Estimated by a model fitted to DFT

When a TiRe(100) [Pm-3m]/germanium telluride (111) [Fm-3m] stack is calculated with ML-r2SCAN+rVV10 (remark: this method failed a lab check: work of separation), the work of separation is 3.1 J/m^2.